{"compound": "germanium tetrafluoride", "space_group": "P212121", "method": "ML-r²SCAN", "conduction-band effective mass [mₑ]": 0.7}
{"compound": "thallium tellurite", "space_group": "P-1", "method": "ML-r2SCAN+rVV10", "conduction-band effective mass [mₑ]": 0.6}
{"compound": "CsKGa2As2O7", "space_group": "Imm2", "method": "ML-r²SCAN", "conduction-band effective mass [mₑ]": 1.2}
{"compound": "Ga7Si3Se9F10", "space_group": "P1", "method": "ML-r2SCAN+rVV10", "conduction-band effective mass [mₑ]": 1.1}
{"compound": "MgIn4P4Te", "space_group": "P3m1", "method": "ML-r2SCAN+rVV10", "conduction-band effective mass [mₑ]": 0.10}
{"compound": "LaAcO2S", "space_group": "P3m1", "method": "ML-r²SCAN", "conduction-band effective mass [mₑ]": 0.8}
{"compound": "CuMgTiO4", "space_group": "P1", "method": "ML-r2SCAN+U", "conduction-band effective mass [mₑ]": 6}
{"compound": "AuCe2SmO8", "space_group": "Pmmm", "method": "ML-r2SCAN+U", "conduction-band effective mass [mₑ]": 4}
{"compound": "ordered Ba0.5Sr0.5Cd2F6", "space_group": "Pccn", "method": "ML-r2SCAN+rVV10", "conduction-band effective mass [mₑ]": 0.5}
{"compound": "Ba4Fe3C6F4", "space_group": "Cc", "method": "ML-r²SCAN", "conduction-band effective mass [mₑ]": 3}
{"compound": "Li3ZnCl5", "space_group": "I4/mcm", "method": "ML-r2SCAN+rVV10", "conduction-band effective mass [mₑ]": 0.6}
{"compound": "ordered NaSb0.5As2P0.5", "space_group": "P41212", "method": "ML-r2SCAN+rVV10", "conduction-band effective mass [mₑ]": 0.5}
{"compound": "C30H16CuN6O2", "space_group": "P-1", "method": "ML-r2SCAN+rVV10", "conduction-band effective mass [mₑ]": 9}
{"compound": "NaTh2B3N6", "space_group": "P-1", "method": "ML-r²SCAN", "conduction-band effective mass [mₑ]": 1.5}
{"compound": "B8As7P", "space_group": "F-43m", "method": "ML-r²SCAN", "conduction-band effective mass [mₑ]": 0.3}
{"compound": "ScBiCl6", "space_group": "C2", "method": "ML-r2SCAN+U+rVV10", "conduction-band effective mass [mₑ]": 6}